Learned estimates of DFT results for known or invented materials (not simulated directly).

La<sub>4</sub>Sn<sub>3</sub>O<sub>12</sub> [P-1]
functional: ML-HSE
predicted band gap: 4.1 eV